Surrogate-model predictions

| formula | symmetry | case | functional | result |
|---|---|---|---|---|
| fcc Pt | - | F_Pt–V_Pt complex | ML-predicted r2SCAN | energy barrier for diffusion (excluding formation) 0.83 eV |
| rutile TiO2 | - | Zn interstitial with charge 0 | surrogate r2SCAN | migration energy 0.67 eV |
| SiC | F-43m | N on Si moving with a neighbouring V_Si, q = 0, 3C | surrogate r2SCAN | rate-limiting migration barrier 6.18 eV |
| CaF2 | Fm-3m | interstitial Ga atoms in charge state +3, fluorite-type | ML-r2SCAN | hopping barrier for long-range diffusion 2.07 eV |
| Ga2O3 | C2/m | Cr migration by the interstitial mechanism, β-phase, charge +4 | ML-predicted HSE06 | migration barrier 1.19 eV |
| orthorhombic Si2N2O | - | Re in interstitial configuration carrying total charge 0 | ML-r2SCAN | migration energy 0.93 eV |
| zinc-blende ZnS | - | Zr_Zn–V_Zn complex [-2] | ML-estimated r2SCAN | migration barrier 1.66 eV |
| ZrO2 | P42/nmc | interstitial Pd diffusion, tetragonal, charge 0 | ML-estimated r2SCAN | migration energy 1.52 eV |
| BAs | - | Ti atom at an interstitial site in charge state +2, zinc-blende | surrogate HSE06 | migration barrier 2.53 eV |
| garnet Y3Al5O12 | - | interstitial Cl atom in charge state +3 | ML-estimated r2SCAN | kinetic barrier to long-range diffusion 1.63 eV |
| zinc-blende ZnTe | - | Fe interstitial with charge +1 | ML-estimated r2SCAN | energy barrier for diffusion (excluding formation) 0.39 eV |
| SnO2 | P42/mnm | K interstitial, q = +1, rutile | ML-predicted r2SCAN | energy barrier for diffusion (excluding formation) 0.37 eV |
| ordered crystalline IGZO | - | vanadium hopping between interstitial positions, charge state +2 | ML-estimated DFT (r2SCAN) | migration barrier 1.14 eV |
| HfO2 | P21/c | P hopping via vacancies, monoclinic, on O's site, paired with a vacancy of O, charge +1 | surrogate HSE06 | kinetic barrier to long-range diffusion 2.58 eV |
| YF3 | Pnma | interstitial Br, q = +1, orthorhombic | estimated r2SCAN | kinetic barrier to long-range diffusion 0.89 eV |
| AlN | P63mc | Fe interstitial in charge state +1, wurtzite | ML-predicted r2SCAN | migration barrier 1.21 eV |